Approximate values from a learned model.

When Hf15 O32 Pb1 (P1) is calculated with ML-rev-vdW-DF2, the formation energy is -3.5 eV/atom.
We ran ML-r2SCAN+rVV10 on C2/m TaAs2(20-1) on I41/amd HfSiO4(101) (remark: this method failed a lab check) and found that its work of separation is 0.7 J/m².